Estimates, from a fitted model

Each compound, then its ML-estimated band gap [eV]
Ca4P3O4, 2.11
FeGa3In3AlO12, 3.00
Li2CoSi3O1.2S6.8, 2.91
yttrium gadolinium iron oxide (Y0.09Gd0.91FeO3), 2.18
orthorhombic cesium strontium terbium oxide (CsSrTbO3) (space group Cmcm), 4.76
iron gallium arsenide (Fe0.04Ga0.96As), 1.30
LaCu0.396Fe0.004Te2, 0.49
Bi3Rb4I13O36, 3.48
HfS0.99Se1.01, 1.50
Cu0.92Cd0.08O, 1.36
RbBaCO3F, 6.24
barium strontium silver phosphide (BaSrAg2P2), 1.10
gadolinium erbium selenide (Gd1.24Er0.76Se3), 1.43
Tb4TiS3.8Se0.2O4, 0.85
Cu0.15Bi1.9Rb0.1Se3, 0.59
tetragonal BiAgTeS (space group P4/nmm), 0.34